Estimated by a model fitted to DFT

Calculations on a Co atom at an interstitial site next to a F atom at an interstitial site in 4H-SiC with ML-predicted HSE06 (remark: shallow levels aren't counted) yield a transition level above valence band (+1/0) of 1.2 eV.